Output of a DFT surrogate for real and hypothetical materials

We ran ML-r²SCAN on Co₂WZn (Fm3̄m) and found that its spin polarization ratio at the Fermi energy (absolute value) is 87 %.

We ran ML-r²SCAN on RhRuBr₆ (R3̄) (at T = 300 K) and found that its cutoff frequency for 50% of the phonon heat transport is 37 1/cm.